Machine-learning estimates, not calculations

## wurtzite GaN, complex of Na at a Ga site and a Cl_i interstitial
estimated HSE06 results
pair binding energy at total charge 0: 1.56 eV

## monoclinic HfO2, V_Hf-Cu_i pair
ML-predicted HSE06 results
binding energy of the complex formed via v_Hf(0) + Cu_i(+2) → v_Hf–Cu_i(+2): 1.86 eV

## bulk hexagonal BN, first-neighbour pair formed by C occupying one B site and K on the B sublattice
ML-estimated HSE06 results
remark: shallow levels aren't counted
location of ε(0/-1) above the valence band edge: 2.06 eV

## YOF (space group R-3m), +2 state of S atom at an interstitial site, rhombohedral
ML-estimated r2SCAN results
diffusion barrier: 1.51 eV

## Si (space group Fd-3m), Sn migration by the vacancy mechanism, diamond-cubic, on Si's site, paired with a vacancy of Si, charge +2
surrogate r2SCAN results
migration energy: 1.94 eV

## 3C-SiC, Mn_i carrying total charge +3
ML-estimated HSE06 results
hopping barrier for long-range diffusion: 3.24 eV

## baddeleyite (ZrO2), nearest-neighbour pair of substitutional Ca on the Zr site and substitutional As on the Zr site
ML-estimated HSE06 results
complex binding energy for total charge -3: -0.02 eV

## hafnon, HfSiO4, nearest-neighbour configuration of the Si monovacancy and the Si vacancy
estimated HSE06 results
remark: shallow levels aren't counted
-1/-2 charge-state transition energy above the VBM: 2.71 eV

## germanium, Zn_Ge-C_i complex
ML-estimated HSE06 results
energy lowering upon pairing, Zn_Ge(-2) + C_i(+1) → Zn_Ge–C_i(-1): 1.08 eV

## SnO2 (space group P42/mnm), mobile interstitial N with charge +2, rutile
surrogate r2SCAN results
rate-limiting migration barrier: 1.14 eV

## Sc2O3 (space group Ia-3), W atom at an interstitial site in the +6 charge state, bixbyite
estimated r2SCAN results
kinetic barrier to long-range diffusion: 2.33 eV

## InGaZnO4 (space group P2/m), complex of an Al_Zn substitution and Zr substituting for Zn, an ordered alloy
ML-HSE06 results
binding energy with the Fermi level at mid-gap: -0.53 eV